TlY$_3$Si(100) surface (Pm$\bar{3}$m, #221) by an ML model of the study of adsorption in HSE06+D4 (starting from r2SCAN's structures) => E$_{ads}$ of CO (HSE06+D4) -3.0 eV
BiSn$_2$Pt$_3$(010) surface (Cmcm, #63) by ML-RPBE => DFT (RPBE) adsorption energy for H* -0.2 eV